Machine-learning estimates, not calculations

Compound, Space group, System, Theory, Remark, Result
2H-tungsten diselenide, -, pair made of Hf on the W site and S on the Se site, ML-estimated DFT-HSE06, shallow levels aren't counted, transition level ε(2-/-) measured from the VBM 0.61 eV
aluminum nitride (AlN), -, pair made of C on the Al site and a N monovacancy, ML-estimated DFT-HSE06, -, pair binding energy (energy cost of separating the pair) for (C_Al–V_N) (q = +4) from C_Al (q = +1) + V_N (q = +3) 0.91 eV
monoclinic hafnium oxide, P2₁/c, pair made of B on the Hf site and P on the Hf site, estimated DFT-HSE06, shallow levels aren't counted, transition level ε(4-/2-) measured from the VBM 5.24 eV
bixbyite indium oxide, Ia3̄, pair made of Ag on the In site and C on the O site, ML-predicted DFT-HSE06, -, pair binding energy (energy cost of separating the pair) for neutral pair from neutral constituents 5.68 eV
monoclinic zirconia, -, pair made of Si on the Zr site and interstitial N, estimated DFT-HSE06, shallow levels aren't counted, transition level ε(2+/3+) measured from the VBM 1.53 eV
rutile (titanium dioxide), -, pair made of Zn on the Ti site and Zn on the Ti site, ML-estimated DFT-HSE06, shallow levels aren't counted, transition level ε(2-/-) measured from the VBM 0.74 eV
zinc oxide (ZnO), -, pair made of Mg on the Zn site and interstitial Co, ML-DFT-HSE06, -, pair binding energy (energy cost of separating the pair) for (Mg_Zn–Coᵢ) (q = +3) from Mg_Zn (q = 0) + Coᵢ (q = +3) -0.06 eV
indium phosphide (InP), -, pair made of F on the P site and N on the P site, ML-DFT-HSE06, shallow levels aren't counted, transition level ε(0/+) measured from the VBM 0.94 eV
monoclinic gallium oxide, -, pair made of N on the O site and interstitial Cr, ML-estimated DFT-HSE06, shallow levels aren't counted, transition level ε(2+/4+) measured from the VBM 0.8 eV
gallium arsenide (GaAs), -, pair made of S on the As site and W on the Ga site, ML-DFT-HSE06, -, pair binding energy (energy cost of separating the pair) for (S_As–W_Ga) (q = +2) from S_As (q = +1) + W_Ga (q = +1) 0.01 eV
silicon (Si), -, "Sc interstitial migration, charge state +3", estimated DFT-r2SCAN, -, migration barrier 1.44 eV
α-alumina, -, pair made of Hf on the Al site and S on the O site, ML-predicted DFT-HSE06, shallow levels aren't counted, transition level ε(0/+) measured down from the CBM 1.61 eV
HZO (HfZrO₄), Pc, "pair made of Ga on the Zr site and La on the Hf site, modeled as an ordered alloy", surrogate DFT-HSE06, shallow levels aren't counted, transition level ε(0/+) measured from the VBM 0.63 eV
α-quartz silica, P3₂21, pair made of interstitial Li and a native O interstitial, estimated DFT-HSE06, shallow levels aren't counted, transition level ε(0/+) measured from the VBM 2.7 eV
gallium antimonide (GaSb), -, "diffusion of Ga-site P via Ga vacancies, charge state +1", ML-predicted DFT-HSE06, -, migration barrier 1.99 eV
bulk 2H-molybdenum disulfide, -, "O interstitial migration, charge state 0", ML-estimated DFT-r2SCAN, -, migration barrier 1.35 eV